Properties predicted by machine learning for real and hypothetical materials (not first-principles results).

Task: estimate the ML-r2SCAN+rVV10 result for a film of cubic TiN(100) on hexagonal CdSe(0001)A (remark: this method failed a lab check).
Answer: work per unit area to separate the interface into two free surfaces 0.7 J/m^2

Task: estimate the ML-r2SCAN+rVV10 result for a film of orthorhombic Y₃GaO₆(110) on monoclinic As₂Te₃(001) (remark: this method failed a lab check).
Answer: work per unit area to separate the interface into two free surfaces 0.5 J/m^2

Q: What does ML-r2SCAN+rVV10 give for a film of hexagonal Zr₃Al₃C₅(0001) on rhombohedral ScBO₃(101̄4) (remark: this method failed a lab check)?
A: The work per unit area to separate the interface into two free surfaces is 1.4 J/m^2.

Q: What does ML-r2SCAN+rVV10 give for a film of cubic SrMnO₃(100) on rhombohedral MoS₂(0001) (remark: this method failed a lab check)?
A: The work per unit area to separate the interface into two free surfaces is 0.6 J/m^2.

Task: estimate the ML-r2SCAN+rVV10 result for a film of cubic BaF₂(111) on wurtzite-derived Zn₂PN₃(100) (remark: this method failed a lab check).
Answer: work per unit area to separate the interface into two free surfaces 0.7 J/m^2

Task: estimate the ML-r2SCAN+rVV10 result for a film of tetragonal ZnGa₂Te₄(100) on cubic GaP(110) (remark: this method failed a lab check).
Answer: work per unit area to separate the interface into two free surfaces 0.3 J/m^2

Task: estimate the ML-r2SCAN+rVV10 result for I4/mmm In(101) on I4/mmm Bi2O2Se(103) (remark: this method failed a lab check).
Answer: work per unit area to separate the interface into two free surfaces 0.8 J/m^2

Q: What does ML-r2SCAN+rVV10 give for a film of rhombohedral ScBO₃(101̄1) on InAsSe₃(001) [Pnma] (remark: this method failed a lab check)?
A: The work per unit area to separate the interface into two free surfaces is 0.4 J/m^2.

Q: What does ML-r2SCAN+rVV10 give for a film of fcc Cu(111) on cubic SrZrO₃(100), lattice match 3 (remark: this method failed a lab check)?
A: The work per unit area to separate the interface into two free surfaces is 1.2 J/m^2.

Q: What does ML-r2SCAN+rVV10 give for a film of α-V₃S(110) on hexagonal AlN(101̄0) (remark: this method failed a lab check)?
A: The work per unit area to separate the interface into two free surfaces is 2.3 J/m^2.

Task: estimate the ML-r2SCAN+rVV10 result for a film of tetragonal Ag₄SiO₄(111) on rhombohedral MgTiO₃(101̄4), lattice match 2 (remark: this method failed a lab check).
Answer: work per unit area to separate the interface into two free surfaces 1.1 J/m^2

Q: What does ML-r2SCAN+rVV10 give for I41md TaP(103) on F-43m GaAs(110) (remark: this method failed a lab check)?
A: The work per unit area to separate the interface into two free surfaces is 1.1 J/m^2.